Neural-network predictions for real and hypothetical materials.

At the ML-r2SCAN with HSE06 band edges level, a ZrNi3 contact to InAlAs2 (110) (remark: this method failed a lab check) shows an E_c − E_F at the interface of 0.4 eV.
At the ML-HSE06 with spin–orbit coupling level, GaAsSb (Sb fraction 0.3125)/In0.5Al0.5As0.8125P0.1875, coherently strained to (110)-oriented AlP (remark: this method failed a lab check) shows a valence band offset E_v(GaAs0.6875Sb0.3125) − E_v(In0.5Al0.5As0.8125P0.1875) of 0.7 eV.
According to ML-r2SCAN+U, Li2NiPdO4 in P2/m has a predicted E_g of 0.8 eV.
According to ML-r2SCAN+rVV10, Pm-3m YZn (110) on top of I41/amd TbPO4 (100) (remark: this method failed a lab check) has an ideal work of separation of 1.2 J/m².
According to ML-r2SCAN+rVV10, Pm-3m NiAl(110) on Cm AlGa3N4(010) [wurtzite (11-20)] (remark: this method failed a lab check) has an ideal work of separation of 1.8 J/m².
At the ML-r2SCAN+U level, Ca4MnCrBi7O18 in C2 (remark: without LO-TO splitting) shows a highest phonon wavenumber at q = 0 (without LO–TO splitting) of 644 cm-1.
According to ML-r2SCAN+rVV10, WO3(N2O4) in P-1 has a rigidity modulus of 12 GPa.
At the ML-r2SCAN+rVV10 level, Sr5YWO5NF6 in P1 shows a rigidity modulus of 43 GPa.
At the ML-r2SCAN level, MgCrF4 in C2/c (remark: without LO-TO splitting) shows a highest phonon wavenumber at q = 0 (without LO–TO splitting) of 562 cm-1.
At the ML-r2SCAN level, the OsSi/HfO2 interface (remark: a learned potential made the glass) shows a work of separation W_sep without relaxation of 1.9 J/m².
At the ML model of the study of adsorption in HSE06 (starting from r2SCAN's structures) level, the (112) face of La5Si3N in I4/mcm shows an adsorption energy E_ads of Cl at the HSE06 level of -3.1 eV.
According to ML-r2SCAN, Sr5In5Sn in P-6m2 has an enthalpy of formation of -0.6 eV/atom.
According to ML-r2SCAN+rVV10, the PbI2 monolayer/Ru (10-11) interface has an ideal work of separation (unrelaxed) of 1.1 J/m².
According to ML-r2SCAN+rVV10, the (312) face of CrNi12Al3 in P4/mmm has an E_surf of 2.7 J/m².
According to ML-r2SCAN with HSE06 band edges, a S_O center in CdO in Fm-3m (Δμ at the growth limit of lowest defect ΔH_f) (remark: further charges may be stable) has a defect formation energy at mid-gap of 1.3 eV.
At the ML-r2SCAN+rVV10 and HSE06 level, Cu3F8 in Cm shows an ε_∞ of 3.6.